Machine-learning estimates, not calculations

| crystal | method | interface separation energy [J/m2] |
|---|---|---|
| film of tetragonal BaTiO3(110) on cubic GaP(100) | ML-predicted r²SCAN+rVV10 | 1.15 |